Formula	Symmetry	Method	net spin moment [Bohr magnetons per atom]
La2Ti3S9	P63/mcm	ML-hybrid DFT (HSE06)	0.000
BaLa21CuBi5S19	Fddd	ML-r²SCAN+rVV10	0.000